amorphous 88.9HfO2-11.1Y2O3 (mol%) | ML-r2SCAN+rVV10 (remark: a learned potential made the glass) | formation energy: -3.77 eV/atom
amorphous Ta62Si19B12P7 | ML-DFT (r2SCAN) (remark: a learned potential made the glass) | formation energy: -0.33 eV/atom
amorphous Si0.87Te0.13O1.021N0.653 | ML-r2SCAN+rVV10 (remark: a learned potential made the glass) | formation energy: -1.96 eV/atom
amorphous As16Te84 | ML-r2SCAN+rVV10 (remark: a learned potential made the glass) | formation energy: 0.13 eV/atom
amorphous N80Si20 | ML-DFT (r2SCAN) (remark: a learned potential made the glass) | formation energy: -0.47 eV/atom
amorphous B63Ge28P9 oxide | ML-r2SCAN+rVV10 (remark: a learned potential made the glass) | formation energy: -2.25 eV/atom
amorphous Si0.76Al0.16B0.08O0.298N1.055 | ML-r2SCAN+rVV10 (remark: a learned potential made the glass) | formation energy: -1.45 eV/atom
amorphous 82SiO2-18PbO (mol%) | ML-r2SCAN+rVV10 (remark: a learned potential made the glass) | formation energy: -2.76 eV/atom
amorphous Ge18Se60Te22 | ML-r2SCAN+rVV10 (remark: a learned potential made the glass) | formation energy: -0.07 eV/atom
amorphous Fe58Cr29Nb13 | ML-DFT (r2SCAN) (remark: a learned potential made the glass) | formation energy: 0.27 eV/atom
amorphous GeO0.545N0.97 | ML-r2SCAN+rVV10 (remark: a learned potential made the glass) | formation energy: -0.73 eV/atom
amorphous Cr97B3 (density 2.369 g/cm³) | ML-r2SCAN+rVV10 (remark: a learned potential made the glass) | formation energy: 0.51 eV/atom